Neither calculated nor measured, every value below is a machine-learned model's estimate of what the named method would find. Some random noise has been added.

For the Cu_i defect at the boundary between SiGe(100) and a film of ReSi (remark: an idealized interface), the interface segregation energy (referenced to the dopant inside the semiconductor, negative if the best interface site attracts it) expected from ML-estimated r²SCAN is about -2.1 eV.
As for one Cr atom in an interstitial position at the Ge(111) face beneath a layer of Li (bcc) (remark: an idealized interface), the interfacial dopant segregation energy with ML-estimated r²SCAN comes out at -1.2 eV.
Evaluating the interfacial segregation energy for C at an interstitial site at the boundary between Ge(111) and a film of Sc (hcp) (remark: an idealized interface) with ML-estimated r²SCAN gives -3.3 eV.
With exchange and correlation described by ML-estimated r²SCAN, the segregation energy (best interface site versus semiconductor bulk, negative values favour pile-up) for interstitial Pt at the interface that Ge(110) forms with Zr3Si2 (remark: an idealized interface) is about -2.9 eV.
